Estimates for ideal, clean interfaces

According to ML-predicted r2SCAN+rVV10, Pnma Sb2Se3(100) on Cmc21 ZrGeTe4(010) has an ideal work of separation of 0.33 J/m^2.